README: all listed values are machine-learned estimates of what the stated method would give and should not be cited as calculations or measurements. Some random noise has been added.

For Rh(001) in contact with Ti2N(111) (anti-rutile type) across an interface containing 4.7e14 O atoms per square centimetre (remark: not checked against measurements), ML-predicted r²SCAN gives the relaxed separation energy per unit area as about 2.2 J/m2.
The ML-predicted r2SCAN+rVV10 prediction for the film-substrate work of separation (including relaxation, with the impurity remaining on the surface where it is more stable) of MgF2(110) (rutile type) coated with Ag(001), with 10.1 atoms/nm² of H at the boundary (remark: this method failed a lab check: a work of adhesion's change between two substrates) is 0.4 J/m2.
Our ML-predicted r2SCAN+rVV10 estimate of the relaxed work of separation (impurity left on the energetically preferred surface) for the Pd(001)/ZrO2(-111) (baddeleyite structure) interface after the addition of Mn at an areal density of 13.5 nm^-2 (remark: this method failed a lab check: a work of adhesion's change between two substrates) is 2.2 J/m2.
For Ce(001) on Ta2C(01-12) (anti-CdI2 type) with 4.4 atoms of F per square nanometre where the two meet (remark: this method has passed no lab check, and failed one on pairs that react), the interfacial work of separation expected from ML-predicted r2SCAN+rVV10 is 2.78 J/m2.
The work of separation after relaxation that ML-predicted r2SCAN+rVV10 assigns to Cu(001)/V2C(111) (ζ-Fe2N type) with Zr at 13.5 atoms per nm² between film and substrate (remark: this method has passed no lab check, and failed one on pairs that react) is 3.8 J/m2.
Our ML-predicted r²SCAN estimate of the relaxed work of separation for Nb(110) bonded to HfSiO4(101) (zircon type) with Mn at a dose of 9.7e14 cm^-2 in between (remark: not checked against measurements) is 1.9 J/m2.
The relaxed separation work (lower of the values for leaving the impurity on the film or on the substrate) obtained with ML-predicted r2SCAN+rVV10 for a layer of Mo(110) on a substrate of Mo-ended SrMoO3(001) (cubic perovskite type) with F at an areal density of 14.3 nm^-2 sandwiched between them (remark: this method has passed no lab check, and failed one on pairs that react) is 1.38 J/m2.
